However they are worded, all statements below give machine-learned estimates of the named method's results, not calculations or measurements. Some random noise has been added.

Method: estimated DFT-HSE06; property: E_bind for neutral pair from neutral constituents (positive means attraction); structure: C_i-Ca_Si in zinc-blende GeSi (ordered mixed crystal); value: 2.0 eV.
In this work, the relaxed adhesion energy (work per area to split the interface, minimized over which surface keeps the impurity) for an interface holding boron at an areal density of 11.4 nm^-2 between Ag(111) and α-cristobalite-structured SiO2(111) (remark: not checked against measurements) at the estimated DFT-r2SCAN level is about 0.4 J m⁻².
The estimated r2SCAN+rVV10 value of the relaxed separation work (lower of the values for leaving the impurity on the film or on the substrate) for B-terminated ZrB2(0001) coated with Bi(0001), with boron at an areal density of 7.1 nm^-2 at the boundary (remark: this method has passed no lab check, and failed one on pairs that react) is 0.4 J m⁻².
If you need the segregation energy (best interface site versus semiconductor bulk, negative values favour pile-up) for boron occupying one Si site where ZrGe meets Si(111) (remark: an idealized interface), estimated DFT-r2SCAN gives -1.2 eV.
Estimated r2SCAN+rVV10 predicts the work of separation (relaxed, with the impurity staying on whichever surface gives the lower energy) for the Ir(111)/CaWO4(001) junction incorporating 2.4e14 chlorine atoms per square centimetre (remark: this method failed a lab check: a work of adhesion's change between two substrates) to be about 0.27 J m⁻².
Our estimated DFT-HSE06 estimate of the trap binding energy (last interstitial only, all species neutral, positive if trapped) for the Zr_i defect bound to a complex of one vacancy and three Zn on adjoining lattice sites in diamond-cubic Ge (Fd-3m) is 2.3 eV.
Within the estimated DFT-HSE06 approximation, the E$_{bind}$ for neutral pair from neutral constituents (energy cost of separating the pair) for a substitutional Br impurity at the S site next to a substitutional C impurity at the W site in tungstenite (tungsten disulphide) (#194) takes the value about 1.9 eV.
The entry for phosphorus occupying one Ge site at the Ge(110) face beneath a layer of TaC (remark: an idealized interface) records the estimated DFT-r2SCAN best-site segregation energy as -1.1 eV.
With exchange and correlation described by estimated DFT-r2SCAN, the segregation energy (best interface site versus semiconductor bulk, negative values favour pile-up) for zinc on a host lattice site where ScSi (CrB type) meets SiGe(110) (remark: an idealized interface) is about -1.2 eV.
For interstitial sodium at an interface site in the a-Ti0.6Zn0.4O1.6/SiGe(100) stack (remark: an idealized interface; a learned potential made the glass), estimated DFT-r2SCAN gives the best-site segregation energy as about -3.8 eV.
For reference, the estimated r2SCAN+rVV10 film-substrate work of separation (including relaxation, with the impurity remaining on the surface where it is more stable) for Ga-terminated Ti2GaC(0001) coated with Pt(111), with 1.2e15 atoms/cm² of hydrogen at the boundary (remark: this method has passed no lab check, and failed one on pairs that react) is about 2.4 J m⁻².
As for substitutional bismuth on the Si site placed at the Hf5Ge3 (Mn5Si3 type)-on-Si(110) interface (remark: an idealized interface), the bulk-to-interface transfer energy (dopant energy at the best interface site minus that in the semiconductor) with estimated DFT-r2SCAN comes out at -1.59 eV.
For the defect binding energy (pair and separate parts all uncharged, positive means bound) for the Mo vacancy adjacent to the fluorine adatom in monolayer MoTe2, the estimated DFT-HSE06 value is about 1.35 eV.
For a system consisting of Sn(100) bonded to β-gallia-structured Ga2O3(100) with chlorine at 1.08 monolayer coverage in between (remark: this method failed a lab check: a work of adhesion's change between two substrates), the estimated r2SCAN+rVV10 relaxed separation work (lower of the values for leaving the impurity on the film or on the substrate) is 0.2 J m⁻².
Note on the interface between Os(0001) and YF3(001) containing nitrogen at a dose of 8.0e14 cm^-2 (remark: this method failed a lab check: a work of adhesion's change between two substrates): relaxed work of separation (cost per unit area of detaching the film, with the impurity on the more favourable face) with estimated r2SCAN+rVV10 is about 0.6 J m⁻².
Evaluating the interface segregation energy (referenced to the dopant inside the semiconductor, negative if the best interface site attracts it) for the Co_i defect placed at the Os-on-SiGe(100) interface (remark: an idealized interface) with estimated DFT-r2SCAN gives -2.6 eV.
Estimated DFT-HSE06 | a complex of interstitial Zr and substitutional Hf on the Ge site in zinc-blende Si0.5Ge0.5 (alloy with ordered site occupancy) | complex binding energy (neutral pair from neutral constituents, isolated defects minus complex) | 1.6 eV
